# Machine-learning estimates for real and hypothetical materials

When BaFe$_{3}$O(PO$_{4}$)$_{3}$ (space group #11) is calculated with ML-r2SCAN+U, the inverse volume compressibility is 87 GPa.
We ran ML-DD-RSH-CAM on Se on the Zn site ($\mathrm{Se_{Zn}}$) in zinc(II) selenide (ZnSe) (space group #216) (remark: further charges may be stable) and found that its E$_{CBM}$ - E(+/0) is 1.97 eV.
We ran ML-DFT-r2SCAN on Ag$_{2}$In$_{2}$SiS$_{6}$ (space group #9) (temp. 300 K) and found that its percentage share of four-phonon interactions in the scattering of heat-conducting phonons is 22.0.
We ran ML-DFT-r2SCAN on ZrGaSn$_{4}$ (space group #140) and found that its inverse volume compressibility is 70 GPa.
We ran ML-DFT-r2SCAN on Mn$_{8}$Ga$_{7}$CN$_{2}$ (space group #221) (remark: probably metallic, and in good metals electrons carry most of the heat) and found that its minimum phonon thermal conductivity is 1.20 W/m-K.
When HfSn$_{3}$O$_{8}$ (space group #51) is calculated with ML-DFT-r2SCAN, the universal anisotropy index (5G_V/G$_{R}$ + K$_{V}$/K$_{R}$ − 6) is 1.40.
We ran ML-r2SCAN+rVV10 shifted to the HSE06 gap on SiBrCl (space group #2) and found that its long-wavelength birefringence is 0.30.
We ran ML-DFT-r2SCAN on La$_{25}$Dy$_{2}$Co$_{2}$Si$_{14}$ (space group #12) and found that its rms band velocity at the Fermi level is 1.84 ×10⁵ m/s.